A fitted model's guesses for known or invented materials.

ZnNi3Ca2 (Cmmm, orthorhombic) was studied in ML-r2SCAN, where its optical reflectivity R at 633 nm equals 58.3 %. Within ML-r2SCAN, Ag2IrPd3Ge4 (P-4m2, tetragonal) is found to have an optical reflectivity R at 633 nm of 60.2 %. Sc8CNi4 (R-3m, rhombohedral) was studied in ML-r2SCAN, where its optical reflectivity R at 633 nm equals 47.6 %. Within ML-r2SCAN, CaIr2In9 (P6/mmm, hexagonal) is found to have an optical reflectivity R at 633 nm of 63.3 %. Within ML-r2SCAN, Sc2GaBi2Pd6Au15 (P2/m, monoclinic) is found to have an optical reflectivity R at 633 nm of 60.8 %. Tm16Mn7ReSi8 (Pmm2, orthorhombic) was studied in ML-r2SCAN, where its optical reflectivity R at 633 nm equals 49.6 %. Within ML-r2SCAN, CuNbCo (Cmcm, orthorhombic) is found to have an optical reflectivity R at 633 nm of 58.0 %. Within ML-r2SCAN, Ni5N (Pbam) is found to have an optical reflectivity R at 633 nm of 59.0 %. Within ML-r2SCAN, Dy24Hf3ZrAl16 (I-43m, cubic) is found to have an optical reflectivity R at 633 nm of 56.6 %. Within ML-r2SCAN, TiNiRuRh (Pmmm, orthorhombic) is found to have an optical reflectivity R at 633 nm of 64.4 %. Zn2Ga6Pb (C2/m) was studied in ML-r2SCAN, where its optical reflectivity R at 633 nm equals 82.4 %. YMg2Si2 (P-4c2, tetragonal) was studied in ML-r2SCAN, where its optical reflectivity R at 633 nm equals 50.6 %. Within ML-r2SCAN, Mg4CoIr2Pd (P-4m2, tetragonal) is found to have an optical reflectivity R at 633 nm of 62.7 %. Within ML-r2SCAN, VRe2Co9 (R3m, rhombohedral) is found to have an optical reflectivity R at 633 nm of 65.6 %. Within ML-r2SCAN, Y3SiGa3 (C2/m) is found to have an optical reflectivity R at 633 nm of 46.0 %. Within ML-r²SCAN+rVV10, Sn11Bi2Te25 (R3m, rhombohedral) is found to have an optical reflectivity R at 633 nm of 45.3 %.